## rhodium ditelluride contact to monolayer molybdenum diselenide
ML-r2SCAN+rVV10 with HSE06 band edges results
remark: this method failed a lab check
Ec − EF at the interface: 0.99 eV

## zinc(0001) contact to monolayer platinum diselenide
ML-r2SCAN+rVV10 with HSE06 band edges results
remark: this method failed a lab check
Ec − EF at the interface: 0.61 eV

## indium(101) contact to monolayer zirconium disulfide
ML-r2SCAN+rVV10 with HSE06 band edges results
remark: this method failed a lab check
Ec − EF at the interface: 0.28 eV

## tantalum nitride (110) contact to monolayer germanium monosulfide
ML-r2SCAN+rVV10 with HSE06 band edges results
remark: this method failed a lab check
Ec − EF at the interface: 1.22 eV

## zinc(0001) contact to monolayer bismuth telluride
ML-r2SCAN+rVV10 with HSE06 band edges results
remark: this method failed a lab check
Ec − EF at the interface: -0.67 eV

## hafnium(0001) contact to monolayer phosphorene
ML-r2SCAN+rVV10 with HSE06 band edges results
remark: this method failed a lab check
Ec − EF at the interface: 0.79 eV

## monolayer HfS2 on Mg(10-10)
ML-r2SCAN+rVV10 with HSE06 band edges results
remark: this method failed a lab check
Ec − EF at the interface: 0.25 eV

## titanium ditelluride contact to monolayer zirconium diselenide
ML-r2SCAN+rVV10 with HSE06 band edges results
remark: this method failed a lab check
Ec − EF at the interface: 0.26 eV

## monolayer MoSSe (Se side down) on Mo(110)
ML-r2SCAN+rVV10 with HSE06 band edges results
remark: this method failed a lab check
Ec − EF at the interface: 0.88 eV

## arsenic(0001) contact to monolayer tin diselenide
ML-r2SCAN+rVV10 with HSE06 band edges results
remark: this method failed a lab check
Ec − EF at the interface: 0.13 eV

## chromium(110) contact to monolayer tungsten diselenide
ML-r2SCAN+rVV10 with HSE06 band edges results
remark: this method failed a lab check
Ec − EF at the interface: 0.79 eV

## bismuth(0001) contact to monolayer titanium trisulfide
ML-r2SCAN+rVV10 with HSE06 band edges results
remark: this method failed a lab check
Ec − EF at the interface: 0.24 eV

## tantalum diselenide contact to monolayer zirconium nitride chloride
ML-r2SCAN+rVV10 with HSE06 band edges results
remark: this method failed a lab check
Ec − EF at the interface: 0.99 eV

## lead(100) contact to monolayer arsenene
ML-r2SCAN+rVV10 with HSE06 band edges results
remark: this method failed a lab check
Ec − EF at the interface: 0.62 eV

## titanium disulfide contact to monolayer tin selenide
ML-r2SCAN+rVV10 with HSE06 band edges results
remark: this method failed a lab check
Ec − EF at the interface: 1.56 eV

## osmium(0001) contact to monolayer tin monoxide
ML-r2SCAN+rVV10 with HSE06 band edges results
remark: this method failed a lab check
Ec − EF at the interface: 1.72 eV